# Neural-network predictions for materials that may not exist (not first-principles results)

At the ML-DFT-r2SCAN level, CuSnSi₃As₃ [Cm] shows a compression modulus of 75 GPa.
At the ML-r2SCAN+rVV10 with HSE06 band edges level, a Vac(Bi) center in Ba₂GeBi₄S₁₀ [P4₂/mbc] (in the growth that favours it most) (remark: further charges may be stable) shows a formation energy for EF in the middle of the band gap of 1.2 eV.
At the ML-DFT-r2SCAN level, the Nb₄Al₃ (001) surface [I4/mmm] shows an E_vac − EF of 3.9 eV.
According to ML-r2SCAN with HSE06 band edges, the TiCr₂/AlGaAs₂ (001) metal-semiconductor junction (remark: this method failed a lab check) has an n-type SBH of 0.9 eV.
According to ML-r2SCAN+rVV10, HBeOCl [Pmma] has an average electron effective mass of 0.5 m0.
At the ML-r2SCAN+U level, Ca₄Co₃YO₁₂ [P1̄] shows an E_f of -2.3 eV atom⁻¹.
At the ML-DFT-r2SCAN level, CaLa₂Ti₃Cu₉W₂₄ [R3̄m] shows a predicted Eg of 0.0 eV.
At the ML-DFT-r2SCAN level, the (201) surface of Ni8SeC3 [C2/m] shows a specific surface energy of 1.2 J/m².
At the ML-r2SCAN+rVV10 level, Ca₄LuMg₆SbTe₃O₁₆ [I4mm] (at 300 K) shows a κL (isotopically pure) of 4 W/(m K).
At the ML-r2SCAN with HSE06's shift level, non-crystalline SiBON (27.1 at.% Si, 9 at.% B, 56.2 at.% O and 7.7 at.% N) (remark: a learned potential made the glass; this method failed a lab check) shows a predicted Tauc gap of 6.3 eV.
At the ML-r2SCAN+rVV10 with HSE06 band edges level, the lead (001)/brookite-type titanium dioxide (110) interface shows an n-type SBH of 0.4 eV.
According to ML-DFT-r2SCAN, the erbium antimonide/AlGaN₂ (101̄0) metal-semiconductor junction has an interfacial energy of 0.8 J/m².
According to ML-r2SCAN with HSE06 band edges, a Vac(Li) center in Rb₂Li₁₄Sn₃O₁₄ [Immm] (remark: further charges may be stable) has a (0/1−) defect level above the top of the valence band of 1.4 eV.
According to ML-DFT-r2SCAN, Ca₃Pt₂Sn₄ [C2/m] has a rigidity modulus of 27 GPa.
At the ML model of a calculation of effective masses (r2SCAN on HSE06's structure, without spin-orbit coupling) level, ordered Ba₀.₅Ca₀.₅S [P3̄m1] shows an average hole effective mass of 0.9 m0.
According to ML-r2SCAN+rVV10, non-crystalline zirconium yttrium lanthanum oxide (Y/(Zr+Y+La) = 0.27, La/(Zr+Y+La) = 0.13) (remark: a learned potential made the glass) has a Young's modulus (Y) of 123 GPa.
At the ML-DFT-r2SCAN level, the BrZn₃ (0001) surface [P6₃/mmc] shows a specific surface energy of 0.1 J/m².
According to ML-DFT-r2SCAN, Na₁₄Zn₂Pt₇RhF₅₀ [P2₁] has an average electron effective mass of 45 m0.
According to ML-r2SCAN+rVV10, ScU₃Se₆Ge₂ [P3̄m1] has a predicted Eg of 0.0 eV.
According to ML-DFT-PBEsol, C₇H₆CuIN₄ [P1̄] has a compression modulus of 14 GPa.
At the ML-r2SCAN, quasi-harmonic to first order level, Ti4NbSi2IrAu [R3m] shows an average linear CTE at 300 K (r2SCAN) of 8 ppm/°C.
According to ML-r2SCAN+rVV10 with HSE06 band edges, zirconium oxysulfide (110) grown on strontium disulfide (112) has a ΔEv (ZrOS relative to SrS₂) of -1.6 eV.
According to ML-DFT-r2SCAN, Zn₃Ni₈GeIr₄ [I4̄m2] has a rigidity modulus of 81 GPa.
At the ML-r2SCAN+rVV10 level, LaGaSb₂ [R3m] shows an E_f of -0.8 eV atom⁻¹.
At the ML-r2SCAN with HSE06's shift level, amorphous As28Sb5Te34Se33 (remark: a learned potential made the glass; this method failed a lab check) shows a predicted Tauc gap of 0.9 eV.
According to ML-r2SCAN with HSE06 band edges, a Hᵢ center in magnesium selenate [Pnma] (remark: further charges may be stable) has a (1+/0) defect level above the top of the valence band of 3.5 eV.
According to ML-DFT-r2SCAN, a single tellurium impurity atom in scandium [P6₃/mmc] has a solution energy E_sol (elemental solute reference) of -1.7 eV.
At the ML-DFT-r2SCAN level, the LaAsOS₂ (113) surface [P4/nmm] shows a specific surface energy of 0.4 J/m².
At the ML-DFT-r2SCAN level, the scandium(III) sulfide (0001) surface [R3̄c] shows an ionisation energy of 7.4 eV.
According to ML-DFT-r2SCAN, CdZr(PO₄)₂ [C2/m] has an average electron effective mass of 1.4 m0.
At the ML-r2SCAN+rVV10 level, AgInGeSe₄ [I4̄] shows a rigidity modulus of 16 GPa.
At the ML-r2SCAN with HSE06 band edges level, the RhGa/zinc telluride (001) metal-semiconductor junction (remark: this method failed a lab check) shows an n-type SBH of 1.2 eV.